Estimates, from a fitted model

Columns: ML-estimated Debye temperature [K]; ML-estimated enthalpy of formation [eV/atom]
GdRu3 | 254, -0.11
RbZnAs | 237, -0.54
Ga3SiNi2 | 382, -0.39
La3Ir (space group Pnma) | 146, -0.51
Ba3Sr5As2S3O8 | 280, -2.59
SmGaS2O | 319, -2.16
TaSe1.4Te0.6 | 172, -0.77
TlIn2Se2 | 150, -0.47
La3Ni2Mn1.2Al0.8Ge2.9 (space group I4/mmm) | 271, -0.72
Sc2Ir | 236, -0.80
Gd3In3Ni8Os2 | 252, -0.34
SrNi2B9 | 742, -0.33
Co3.44Mn0.56 | 453, -0.04
La0.1Lu0.9In6Sn6 | 185, -0.17
Ca2Mg2Co(SeO)2 (space group I4/mmm, no. 139) | 322, -2.11
CsLiS | 225, -1.42
Zn2Os2O7 | 476, -1.34
Yb0.95La0.05Zn2Sb2 | 202, -0.54
NaIn3 | 166, -0.19
LaB2Pd2C | 375, -0.55
NdGeAg | 294, -0.69
CeNiSb | 247, -0.93
Mn2.1Ga0.05Si2Ir5 | 289, -0.54
NbSi0.02Al0.98Ru2 | 479, -0.69
Er2Ni2Ge | 267, -0.69
ZnFeNiSn | 299, -0.14
AsCo0.4Rh0.6Mn | 304, -0.41
Dy6MnAu2 (space group P-62m, no. 189) | 182, -0.45
Er0.95Y0.05 | 189, -0.09
Sr2Ni2Ge3Ag2 | 282, -0.42
La2FeGe2 | 254, -0.72
BaMg2Sn2 | 261, -0.55